Compound & Symmetry & Theory & Result \\
\hline
FeAl(BO3)2 & R32 & ML-r²SCAN+U+rVV10 and HSE06 & high-frequency dielectric constant ε$_{∞}$ 3.62 \\
Tl3SiTe3 & P-1 & ML-r2SCAN & ε$_{∞}$ (r2SCAN) 10.7 \\
Cd2 S3 Te1 Zn2 & No. 5 & ML-HSEsol & high-frequency dielectric constant ε$_{∞}$ 5.81 \\
I2 N2 Sr1 & No. 12 & ML-r2SCAN & high-frequency dielectric constant ε$_{∞}$ 2.86 \\
As1 K3 Se3 & No. 3 & ML-HSE06 & high-frequency dielectric constant ε$_{∞}$ 4.01 \\
Ag1 Li1 Te4 Y2 & No. 4 & ML-r2SCAN & ε$_{∞}$ (r2SCAN) 8.3 \\
Ca1 Fe1 S6 Te2 & No. 146 & ML-r²SCAN+U and HSE06 & high-frequency dielectric constant ε$_{∞}$ 8.9 \\
KBr·2H$_{2}$O & No. 14 & ML-HSE06 & high-frequency dielectric constant ε$_{∞}$ 2.28 \\
Bi1 Na1 S4 Si1 & No. 2 & ML-r2SCAN & ε$_{∞}$ (r2SCAN) 5.92 \\
Cd1 Mg1 Se1 Te1 & No. 1 & ML-HSE06 & high-frequency dielectric constant ε$_{∞}$ 5.55 \\
Co1 O6 Pd1 Te1 & No. 163 & ML-r²SCAN+U and HSE06 & high-frequency dielectric constant ε$_{∞}$ 5.57 \\
Nd2 O7 Zr2 & No. 227 & ML-HSE06 & high-frequency dielectric constant ε$_{∞}$ 4.14 \\
F6 Fe2 O9 Tc3 Zn4 & No. 62 & ML-HSE06 & high-frequency dielectric constant ε$_{∞}$ 4.14 \\
Ba1 Bi2 O9 Ta2 & No. 41 & ML-HSE06 & high-frequency dielectric constant ε$_{∞}$ 4.85 \\
As5 In11 S18 Se6 & No. 84 & ML-r2SCAN & ε$_{∞}$ (r2SCAN) 6.81 \\
H4 Mg1 Mo2 O12 & No. 2 & ML-HSE06 & high-frequency dielectric constant ε$_{∞}$ 2.69 \\
Li1 O4 Rb2 V1 & No. 216 & ML-HSE06, on the structure from r²SCAN & high-frequency dielectric constant (HSE06) 2.65 \\
Mn1 S2 & No. 186 & ML-r2SCAN & ε$_{∞}$ (r2SCAN) 14.4 \\
O3 Te1 & No. 137 & ML-r2SCAN & high-frequency dielectric constant ε$_{∞}$ 4.24 \\
Co1 O2 & No. 141 & ML-r²SCAN+U and HSE06 & high-frequency dielectric constant ε$_{∞}$ 9.0 \\
Na6Sr8Sn3Bi4S11 & P212121 & ML-r2SCAN & high-frequency dielectric constant ε$_{∞}$ 6.92 \\
Cr1 F6 K1 Rb2 & No. 87 & ML-r²SCAN+U and HSE06 & high-frequency dielectric constant ε$_{∞}$ 2.11 \\
Rb2Sn4SeI8 & I4/m & ML-HSEsol & high-frequency dielectric constant ε$_{∞}$ 5.56 \\
Cl4 O1 W1 & No. 79 & ML-r²SCAN and r²SCAN+rVV10 & high-frequency dielectric constant ε$_{∞}$ 4.08 \\
Be3 Te4 Zn1 & No. 146 & ML-r²SCANh & high-frequency dielectric constant ε$_{∞}$ 6.84 \\
LaGa3(BO3)4 & Cmc21 & ML-HSE06 & high-frequency dielectric constant ε$_{∞}$ 3.24 \\
Bi2 Se1 Te2 & No. 11 & ML-r²SCAN and r²SCAN+rVV10 & high-frequency dielectric constant ε$_{∞}$ 24.7 \\
Co1 O6 Sr2 Ta1 & No. 12 & ML-r²SCAN+U and HSE06 & high-frequency dielectric constant ε$_{∞}$ 4.85 \\
Ca2ScTaO6 & P21/c & ML-r²SCANh & high-frequency dielectric constant ε$_{∞}$ 4.10 \\
Nb1 Si31 & No. 8 & ML-HSE06 & high-frequency dielectric constant ε$_{∞}$ 11.6 \\
Li4La2Lu8Ti8O33 & R32 & ML-r²SCAN and HSE06 & high-frequency dielectric constant ε$_{∞}$ 4.36 \\
Li3 O4 Ta1 & No. 13 & ML-HSE06 & high-frequency dielectric constant ε$_{∞}$ 3.45 \\